Surrogate-model predictions

surrogate r²SCAN+rVV10 run on AgMg(110) on MgO(110) (rock salt structure) (remark: this method failed a lab check: a work of adhesion's change between two substrates) finished: interfacial work of separation = 1.67 J/m2
surrogate r²SCAN+rVV10 run on Ni3Si(110) [Pm-3m] with a TiSi2(111) [Fddd] overlayer finished: interfacial work of separation = 4.48 J/m2